Machine-learning estimates, not calculations

{"formula": "film of Fe3Al2Si4 (010) on Ca (100)", "xc": "estimated r2SCAN+rVV10", "ideal work of separation (W_sep) [J/m²]": 2.01}
{"formula": "film of RbNdO2 (0001) on Li2CN2 (101)", "xc": "estimated r2SCAN+rVV10", "ideal work of separation (W_sep) [J/m²]": 0.21}
{"formula": "film of PdGe (111) on GeS (100)", "xc": "estimated r2SCAN+rVV10", "remark": "this method failed a lab check: work of separation", "ideal work of separation (W_sep) [J/m²]": 0.99}
{"formula": "film of GaAs (110) on Bi2GeO5 (100)", "xc": "estimated r2SCAN+rVV10", "ideal work of separation (W_sep) [J/m²]": 1.13}
{"formula": "Cmc21 Rb2S3(010) on I41/a SrMoO4(001)", "xc": "estimated r2SCAN+rVV10", "ideal work of separation (W_sep) [J/m²]": 0.49}
{"formula": "film of VTc (100) on YPo (100)", "xc": "estimated r2SCAN+rVV10", "ideal work of separation (W_sep) [J/m²]": 2.32}
{"formula": "film of Mo5Si3 (110) on MgCN2 (01-12)", "xc": "estimated r2SCAN+rVV10", "remark": "this method failed a lab check: work of separation", "ideal work of separation (W_sep) [J/m²]": 1.12}
{"formula": "film of Sr2Ru3O10 (100) on Os (10-10)", "xc": "estimated r2SCAN+rVV10", "ideal work of separation (W_sep) [J/m²]": 2.12}
{"formula": "film of MnBi (10-10) on KLaTe2 (01-12)", "xc": "estimated r2SCAN+rVV10", "remark": "this method failed a lab check: work of separation", "ideal work of separation (W_sep) [J/m²]": 0.5}
{"formula": "film of ZnV2O6 (201) on RuSb2 (110)", "xc": "estimated r2SCAN+rVV10", "ideal work of separation (W_sep) [J/m²]": 0.63}
{"formula": "film of V (110) on KYS2 (10-14)", "xc": "estimated r2SCAN+rVV10", "remark": "this method failed a lab check: work of separation", "ideal work of separation (W_sep) [J/m²]": 1.7}
{"formula": "film of InGaO3 (11-20) on BaO2 (001)", "xc": "estimated r2SCAN+rVV10", "ideal work of separation (W_sep) [J/m²]": 0.67}
{"formula": "film of PtCoO2 (0001) on RbTbSe2 (0001)", "xc": "estimated r2SCAN+rVV10", "remark": "this method failed a lab check: work of separation", "ideal work of separation (W_sep) [J/m²]": 1.14}
{"formula": "film of Ba3GeO (010) on ZnAs (100)", "xc": "estimated r2SCAN+rVV10", "ideal work of separation (W_sep) [J/m²]": 1.21}
{"formula": "film of NbSi2 (0001) on KLaS2 (0001)", "xc": "estimated r2SCAN+rVV10", "remark": "this method failed a lab check: work of separation", "ideal work of separation (W_sep) [J/m²]": 0.3}
{"formula": "film of TaSi2 (10-10) on SiO2 (100) [P41212]", "xc": "estimated r2SCAN+rVV10", "remark": "this method failed a lab check: work of separation", "ideal work of separation (W_sep) [J/m²]": 2.96}
{"formula": "film of CaI2 (0001) on Rh2O3 (100)", "xc": "estimated r2SCAN+rVV10", "ideal work of separation (W_sep) [J/m²]": 0.53}
{"formula": "film of Ru (10-10) on SrZnO2 (100)", "xc": "estimated r2SCAN+rVV10", "remark": "this method failed a lab check: work of separation", "ideal work of separation (W_sep) [J/m²]": 1.59}
{"formula": "film of MnPt (101) on CrO2 (100)", "xc": "estimated r2SCAN+rVV10", "ideal work of separation (W_sep) [J/m²]": 2.42}
{"formula": "film of Cu (111) on RbO (011)", "xc": "estimated r2SCAN+rVV10", "remark": "this method failed a lab check: work of separation", "ideal work of separation (W_sep) [J/m²]": 0.52}
{"formula": "film of MgAg (110) on Ti3Se4 (10-10)", "xc": "estimated r2SCAN+rVV10", "ideal work of separation (W_sep) [J/m²]": 1.06}
{"formula": "film of La2BiO2 (103) on FePd (101)", "xc": "estimated r2SCAN+rVV10", "ideal work of separation (W_sep) [J/m²]": 1.6}
{"formula": "film of AuSn (10-11) on ZnPdF6 (12-32)", "xc": "estimated r2SCAN+rVV10", "remark": "this method failed a lab check: work of separation", "ideal work of separation (W_sep) [J/m²]": 2.39}
{"formula": "film of Nb4O5 (101) on CdBr2 (0001)", "xc": "estimated r2SCAN+rVV10", "remark": "this method failed a lab check: work of separation", "ideal work of separation (W_sep) [J/m²]": 0.68}